compound	space group	theory	max. phononic bandgap width [cm⁻¹]
Br3Tb	C2/m	ML-r2SCAN+rVV10	15
AcNaSe2	R-3m	ML-r2SCAN+rVV10	0